Machine-learning estimates, not calculations

- Pnnm OsSb2(101) on Cmce KO(010): estimated r2SCAN+rVV10 W_sep 0.87 J/m^2
- rock-salt InTe(100)/cubic SrS(100) interface: estimated r2SCAN+rVV10 (remark: this method failed a lab check: work of separation) W_sep 0.66 J/m^2
- P63/mmc Ti2InN(0001) on P4/mmm CoPt(001): estimated r2SCAN+rVV10 W_sep 5.79 J/m^2
- rock-salt ThP(100)/cubic TaIr3(100) interface: estimated r2SCAN+rVV10 W_sep 3.7 J/m^2
- rhombohedral SrSn2As2(0001)/cubic GeTe(111) interface: estimated r2SCAN+rVV10 (remark: this method failed a lab check: work of separation) W_sep 0.63 J/m^2
- β-Ta2N(10-10)/hexagonal LiPd(10-11) interface: estimated r2SCAN+rVV10 W_sep 2.93 J/m^2
- orthorhombic Ti6Ge5(010)/chalcopyrite MgGeP2(110) interface: estimated r2SCAN+rVV10 (remark: this method failed a lab check: work of separation) W_sep 1.61 J/m^2
- R-3m RbHoS2(10-14) on R-3m KYS2(10-14): estimated r2SCAN+rVV10 W_sep 1.04 J/m^2
- monoclinic Nb2Se3(10-1)/anti-Ruddlesden–Popper Ca4Bi2O(001) interface: estimated r2SCAN+rVV10 (remark: this method failed a lab check: work of separation) W_sep 0.61 J/m^2
- 1T-PdTe2(0001)/fcc Pd(100) interface: estimated r2SCAN+rVV10 W_sep 2.46 J/m^2
- hexagonal Si3N4(10-10)/double perovskite Ca3WO6(10-1) interface: estimated r2SCAN+rVV10 W_sep 2.57 J/m^2
- I-42d CuInSe2(110) on Fm-3m Tl2PtCl6(110): estimated r2SCAN+rVV10 W_sep 0.31 J/m^2
- CuAu(101)/YAlO3(010): estimated r2SCAN+rVV10 (remark: this method failed a lab check: a work of adhesion's change between two substrates) W_sep 1.64 J/m^2
- C40 TaGe2(0001)/cubic Sc3InN(110) interface: estimated r2SCAN+rVV10 W_sep 2.33 J/m^2
- Sr(001)/diamond-type C(001): estimated r2SCAN+rVV10 (remark: this method failed its lab check) W_sep 1.79 J/m^2
- monoclinic MoO2(100)/tetragonal CuBSe2(110) interface: estimated r2SCAN+rVV10 (remark: this method failed a lab check: work of separation) W_sep 1 J/m^2
- cubic CoGa(110)/β-Mn-type Mo3Al2C(110) interface: estimated r2SCAN+rVV10 W_sep 3.49 J/m^2
- Fd-3m ZrW2(110) on P6/mmm YGa2(10-11): estimated r2SCAN+rVV10 W_sep 3.24 J/m^2
- Pm-3m Ca3BiN(100) on P42/mnm MgSb2O6(001): estimated r2SCAN+rVV10 W_sep 2.87 J/m^2
- cubic NiAl(111)/tetragonal HfO2(001) interface: estimated r2SCAN+rVV10 (remark: this method failed a lab check: work of separation) W_sep 1.41 J/m^2
- hexagonal Ti2InN(0001)/hexagonal Pt2B(0001) interface: estimated r2SCAN+rVV10 W_sep 6.31 J/m^2
- P-6m2 LiPd(10-11) on Fd-3m Si(110): estimated r2SCAN+rVV10 (remark: this method failed a lab check: work of separation) W_sep 2.65 J/m^2
- cubic CsPbBr3(110)/orthorhombic KNbO3(100) interface: estimated r2SCAN+rVV10 W_sep 0.42 J/m^2
- hexagonal CdS(11-20)/orthorhombic InSbS3(001) interface: estimated r2SCAN+rVV10 W_sep 0.22 J/m^2
- P42/mnm NiF2(101) on P42/mnm TiO2(101): estimated r2SCAN+rVV10 W_sep 2.39 J/m^2
- orthorhombic BaPd(010)/cubic ScSb(100) interface: estimated r2SCAN+rVV10 W_sep 0.89 J/m^2
- C2/m MnPS3(001) on I4/m CsAgO(100): estimated r2SCAN+rVV10 W_sep 0.22 J/m^2
- TiSi2(010) [Fddd]/cubic Ir(100) interface: estimated r2SCAN+rVV10 W_sep 5.25 J/m^2
- rhombohedral BiAlO3(11-20)/cubic KMgF3(110) interface: estimated r2SCAN+rVV10 W_sep 1.84 J/m^2
- cubic YIr2(100)/cubic GaP(100) interface: estimated r2SCAN+rVV10 (remark: this method failed a lab check: work of separation) W_sep 3.99 J/m^2
- orthorhombic RuB2(001)/orthorhombic V3B4(001) interface: estimated r2SCAN+rVV10 W_sep 5.18 J/m^2
- hexagonal TiSe(10-10)/tetragonal Ca4Sb2O(001) interface: estimated r2SCAN+rVV10 (remark: this method failed a lab check: work of separation) W_sep 0.45 J/m^2